# Approximate values from a learned model

At the ML-r2SCAN+rVV10 level, C11H15ClN4 [P21] shows a mean electron mass of 6.2 m_e. At the ML-r2SCAN with HSE06 band edges level, a Na-on-Ba substitution in Mo$_{3}$BaO$_{10}$ [P2$_{1}$/c] (Δμ at the growth limit of lowest defect ΔH$_{f}$) (remark: further charges may be stable) shows a formation energy with Fermi level in mid gap of 1.29 eV.